These calculated values have been blurred a little, so none is exact

- α-Al2O3 (R-3c), C on Al's site next to Cl on O's site: approximate HSE06 hybrid DFT (remark: C_Al–Cl_O can rearrange into a lower defect) pair binding energy for (C_Al-Cl_O)⁺² formed from C_Al⁺¹ + Cl_O⁺¹ (energy released on pairing) 0.67 eV
- beta-Ga₂O₃, aluminum–oxygen defect pair (Al_Ga–Oᵢ): approximate HSE06 hybrid DFT pair binding energy for (Al_Ga-Oᵢ)⁻² formed from Al_Ga⁰ + Oᵢ⁻² (energy released on pairing) -0.28 eV
- HfZrO₄ (Pc), titanium–hydrogen defect pair (Ti_Hf–Hᵢ), alloy with ordered site occupancy: approximate HSE06 hybrid DFT pair binding energy for (Ti_Hf-Hᵢ)⁻² formed from Ti_Hf⁻¹ + Hᵢ⁻¹ (energy released on pairing) -0.01 eV
- beta-Si₃N₄, boron–oxygen defect pair (B_Si–Oᵢ): approximate HSE06 hybrid DFT (remark: B_Si–O_i(0) can rearrange into a lower defect; B_Si–O_i can rearrange into a lower defect) pair binding energy for neutral defects (energy released on pairing) 0.98 eV
- 4H-SiC (P6₃mc), magnesium–scandium defect pair (MgSi–ScSi): approximate HSE06 hybrid DFT pair binding energy for (Mg_Si-Sc_Si)⁻³ formed from Mg_Si⁻² + Sc_Si⁻¹ (energy released on pairing) -0.9 eV
- m-HfO₂, tin–vacancy defect pair (SnHf–VO): approximate HSE06 hybrid DFT pair binding energy for neutral defects (energy released on pairing) 1.76 eV
- zinc-blende GaAs (F-43m), S on As's site next to a vacancy of As: approximate HSE06 hybrid DFT (remark: S_As–v_As can rearrange into a lower defect; v_As can rearrange into a lower defect) pair binding energy for (S_As-V_As)⁺² formed from S_As⁺¹ + V_As⁺¹ (energy released on pairing) -0.21 eV
- zinc-blende CdTe (F4̄3m), chlorine–vacancy defect pair (ClTe–VCd): approximate HSE06 hybrid DFT pair binding energy for neutral defects (energy released on pairing) 1.95 eV